Ni2Ge on AlN(000-1) by ML-r2SCAN with HSE06 band edges (remark: this method failed a lab check) → electron barrier 3.17 eV